# Surrogate-model predictions for known or invented materials

Formula, Space group, Case, Theory, Remark, Result
Cs4K6Cu2Ag3F25, #2, -, ML-r2SCAN+U, -, energy of the next same-spin conduction band above the lowest conduction band 0.0 eV
Zr3Ir2PdIn2Al, #38, -, ML-r2SCAN meta-GGA, -, atomic volume 19 Å3/atom
TlNa2SbCl6, R-3, -, ML-r2SCAN shifted to the HSE06 gap+SOC, -, Abbe coefficient 11
YMgNi4Al2, #166, -, ML-r2SCAN meta-GGA, -, imaginary part of the interband dielectric function at 0.75 eV 45
Li3(TeO3)(OH), #11, -, ML-r2SCAN+rVV10, -, predicted volume deformation potential of the band gap aV 1.0 eV
Cu4Pt, #87, -, ML-r2SCAN meta-GGA, -, transverse elastic wave velocity vt 2.2 km/s
WTa(AsO4)3, R3c, -, ML-HSE06 hybrid DFT, -, refractive index n 1.8
Pnma CaSnO3(100) contacted by P6_3/mmc TaS2(0001), -, -, ML-r2SCAN+rVV10 with HSE06 band edges, this method failed a lab check, p-type Schottky barrier 2.1 eV
Ra2WO5, #82, -, ML-r2SCAN shifted to the HSE06 gap, -, coefficient of direct absorption for 589 nm light 0 per μm
Na2FeH5, #107, -, ML-r2SCAN meta-GGA, -, atomic volume 10 Å3/atom
SrMn2Br6, #12, -, ML-r2SCAN+U+rVV10, -, hole density-of-states effective mass 4 mₑ
SrYBiO4, #29, "Bi on the Y site (Bi_Y), growth conditions giving the lowest defect formation energy", ML-r2SCAN with HSE06 band edges, further charges may be stable, "E_f(q = +1, EF = E_VBM) -0.3 eV"